Rough figures, taken from calculations and perturbed at random.

System: Zn migration by the vacancy mechanism in CdTe (F-43m, zinc-blende, on Cd's site, paired with a vacancy of Cd, charge -2); functional: approximate r²SCAN; migration barrier (in all three dimensions): 1.51 eV.
With exchange and correlation described by approximate HSE06, the binding energy (positive if they attract) (between neutral defects) for Ga-site Zn next to N-site C (Zn<sub>Ga</sub>–C<sub>N</sub>) in alpha-GaN is 0.74 eV.
With exchange and correlation described by approximate r²SCAN, the shift of the band offsets (GaAs less Ge) for the GaAs/Ge(110) heterojunction with S replacing an interfacial Ge atom (areal density 1.46 × 10¹⁴ cm⁻²) (remark: another sort of site lies lower) is about 0.4 eV.
Approximate r²SCAN energy relative to the main interface site (in place of Al, in the interior of Al0.25Ga0.75N) for the Be-on-Al or Be-on-Ga substitutional defect at the interface of Al<sub>0.25</sub>Ga<sub>0.75</sub>N on (0001) GaN (areal density 2.85 × 10¹⁴ cm⁻²): about 0.0 eV.
With the approximate HSE06 + spin-orbit coupling functional, the hole barrier from the first layer into the second for the junction between AlGaAs (Al content 12.5%) and Ge (substrate: GaAs(110)) works out to -0.6 eV.
For the Tl(0001)/GaS monolayer contact, we find the approximate r2SCAN+rVV10 unrelaxed work of separation to be 0.11 J/m².
Note on the Mg-on-Ga or Mg-on-In substitutional defect at the interface of In<sub>0.5</sub>Ga<sub>0.5</sub>P on (001) GaAs (areal density 1.56 × 10¹⁴ cm⁻²): partition energy (inside In0.5Ga0.5P less inside GaAs) with approximate HSE06 is 0.06 eV.
For migration of the Au interstitial in orthorhombic Si<sub>2</sub>N<sub>2</sub>O (q=-1), we find the approximate r²SCAN migration barrier (along [0 0 1]) to be about 0.64 eV.
As for cubic Cs<sub>2</sub>GeF<sub>6</sub>(111)/InSe(0001) [P6<sub>3</sub>/mmc], the work of separation with approximate r2SCAN+rVV10 comes out at 0.3 J/m².
At the approximate HSE06 level, the binding energy (positive if they attract) (between neutral defects) for the F interstitial next to In-site Mo (F<sub>i</sub>–Mo<sub>In</sub>) in cubic In<sub>2</sub>O<sub>3</sub> (remark: F_i can rearrange into a lower defect) is about 2.5 eV.
When CdSe0.875Te0.125/MgSe0.3125Te0.6875 on CdSe0.625Te0.375(110) is treated with approximate HSE06 + spin-orbit coupling, the electron barrier from the first layer into the second is about 1.3 eV.
For reference, the approximate r²SCAN metastable transition level above valence band (+6/+5) for O-site C next to O-site C (C<sub>O</sub>–C<sub>O</sub>) in HfZrO<sub>4</sub> (Pc, alloy in an ordered configuration) (remark: the host may rearrange around C_O–C_O(+6); C_O–C_O(+6) may not be converged; a level of C_O–C_O may be missing) is 2.56 eV.
Approximate HSE06 predicts the binding energy (positive if they attract) (between neutral defects) for La-site Hf next to O-site F (Hf<sub>La</sub>–F<sub>O</sub>) in A-type La<sub>2</sub>O<sub>3</sub> (remark: a level of F_O(0) may be missing; a level of Hf_La(0) may be missing) to be 0.84 eV.
Approximate dielectric-dependent hybrid + spin-orbit coupling puts the electron barrier from the first layer into the second for the junction between β-Ga<sub>2</sub>O<sub>3</sub> and β-(Al<sub>0.125</sub>Ga<sub>0.875</sub>)<sub>2</sub>O<sub>3</sub> (substrate: β-Al<sub>0.75</sub>Ga<sub>1.25</sub>O<sub>3</sub>(001)) at 0.23 eV.
The free energy of segregation to grain boundaries obtained with approximate r²SCAN for Mo dissolved in Co (hcp) at 450 K is -0.3 eV.
Estimated segregation energy from the bulk for Ga for Si in plane 4 (site 2, with 4 Si as neighbours) at a contact of amorphous Co0.50Si0.50 on Si, sample 2 (approximate HSE06 + spin-orbit coupling): about -0.21 eV.
The predicted electron barrier from the first layer into the second for the junction between InAlN (In content 6.25%) and AlGaN (Al content 6.25%) (substrate: GaN(0001)), using approximate HSE06 + spin-orbit coupling, is -0.9 eV.
The approximate HSE06 number for the segregation energy (from the interior of In0.5Ga0.5As) of Cl_i at the In<sub>0.5</sub>Ga<sub>0.5</sub>As/InP(001) heterointerface (areal density 1.43 × 10¹⁴ cm⁻²) (remark: a nearly equal site gives another shift) is about 0.14 eV.
